Rough figures, taken from calculations and perturbed at random.

The approximate HSE06 prediction for the pair binding energy (positive = bound) for Cd_Ga^{×} + Mg_Ga^{×} -> (Cd_Ga–Mg_Ga)^{×} of a defect pair of cadmium replacing gallium and magnesium replacing gallium in GaN (gallium mononitride) is 0.2 eV.
For a defect pair of sulfur at a substitutional site and a nickel interstitial in Si (elemental silicon), the approximate HSE06 pair binding energy (positive = bound) for Fermi level at the valence band maximum is 0.22 eV.
Evaluating the migration energy in the (0 0 1) plane for migration of the Cu_Zn–V_Zn pair in ZnO (zinc monoxide) (q=-2, unpaired electrons: 1) with approximate r²SCAN gives about 1.2 eV.
Note on interstitial ruthenium (Ru_i) diffusion in orthorhombic yttrium(III) fluoride (q=+1, unpaired electrons: 1): migration barrier along [0 1 0] with approximate r²SCAN is 2.24 eV.
The predicted shift in band alignment of Al0.25Ga0.75As with respect to GaAs for a substitutional Fe impurity (Al or Ga site) at the Al0.25Ga0.75As/GaAs(001) interface (areal density 1.56 × 10¹⁴ cm⁻²), using approximate HSE06, is about 0.0 eV.
The short answer is that the approximate HSE06 pair binding energy (positive = bound) for Fermi level at the conduction band minimum for Na on Ca's site next to Y on Ca's site in CaF2 (Fm-3m) (remark: the host may rearrange around Na_Ca–Y_Ca(-2); the host may rearrange around Y_Ca(-1)) is 0.12 eV.
Approximate HSE06 + SOC predicts the electron injection barrier shift for silicon contacted by amorphous Mo0.33Si0.67 (sample 1) with As in place of Si at site 1 of plane 4 (4 neighboring Si atoms) to be about -0.7 eV.
We report the approximate r2SCAN (VASP, relaxed) energy change on segregation from the bulk for As for Si in plane 1 (site 2, with 2 Ti and 2 Si as neighbours) at a contact of amorphous Ti0.50Si0.50 on Si, sample 10 as about -1.1 eV.
Approximate HSE06 | a defect pair of silicon replacing yttrium and an oxygen-site vacancy in cubic yttrium sesquioxide | pair binding energy (positive = bound) for Si_Y^{•} + V_O^{••} -> (Si_Y–V_O)^{•••} | 0.77 eV
The approximate r2SCAN (VASP, unrelaxed) result for the electron injection barrier shift of the Ge-site As impurity in the a-Ti0.62(Si,Ge)0.38 contact layer on Si0.5Ge0.5 (sample 2, site 6, coordination shell: 6 Ti, 1 Si) is about -0.01 eV.
The approximate PBE0 data give the pair binding energy (positive = bound) for Ge_Al^{•} + Zn_Al′ -> (Ge_Al–Zn_Al)^{×} for a defect pair of germanium replacing aluminum and zinc replacing aluminum in AlN (aluminium nitride) as 0.82 eV.
Using approximate HSE06, we find that the metastable (1-/2-) CTL below the CBM for a defect pair of nitrogen replacing oxygen and nitrogen replacing oxygen in zircon-type ZrSiO4 is 3.27 eV.
According to approximate HSE06, the pair binding energy (positive = bound) for neutral defects for Nb on Mo's site next to a vacancy of Mo in 2H-MoS2 (P63/mmc) equals about 0.44 eV.
For a vertical PtTe2/HfSeS heterostructure of monolayers (remark: unreliable, as it has next to no gap), the approximate r2SCAN+rVV10 with HSE06 band edges conduction band offset (PtTe2 relative to HfSeS) is 0.52 eV.
Applied to Pa-3 SrN2O6(111) on P3221 SiO2(10-10), approximate r2SCAN+rVV10 gives the work of separation W_sep as 1.23 J m⁻².
In the approximate r²SCAN description of Ca in the Al matrix (T = 550 K), the free energy change per solute atom on segregation from the bulk to grain boundaries is about -1.14 eV.
Based on approximate r²SCAN, the migration barrier in all three dimensions for B migration by the interstitial mechanism in ZrSiO4 (I41/amd, zircon-type, charge -1) is estimated at about 1.28 eV.
For the PtS2(0001)/hexagonal GaN(10-10) heterojunction, we find the approximate r2SCAN+rVV10 with HSE06 band edges conduction band offset (PtS2 relative to GaN) to be about -0.96 eV.
